Surrogate-model predictions for possibly hypothetical materials (not calculations):

Task: estimate the ML-r²SCAN with HSE06 band edges result for thulium on the aluminum site in thulium aluminum oxide Tm₃AlO₆ (space group Cmc2₁, #36) (remark: further charges may be stable; 4f levels left out).
Answer: (+/0) charge transition level above the VBM 0.71 eV

Task: estimate the ML-HSE06 result for S on Zn's site in Zn4S3Se (space group P-43m) (remark: further charges may be stable).
Answer: (+/0) charge transition level above the VBM 0.58 eV

Q: What does ML-HSE06 give for a silicon-on-gallium substitution in indium gallium nitride InGa₃N₄ (space group P3m1, #156) (remark: further charges may be stable)?
A: The (+/0) charge transition level above the VBM is 1.82 eV.

Q: What does ML-HSE06 give for a vanadium-on-copper substitution in Cu₂BaGeSe₄ (space group P3₁21, #152) (remark: further charges may be stable)?
A: The (+/0) charge transition level above the VBM is 1.38 eV.